junction between InxAl1−xAs (x = 0.1875) and GaAs1−xSbx (x = 0.1875), (001) orientation, at the in-plane lattice constant of Al0.5625Ga0.4375As; ML-HSE06+SOC (remark: this method failed a lab check); Ev(In0.1875Al0.8125As) - Ev(GaAs0.8125Sb0.1875): -0.7 eV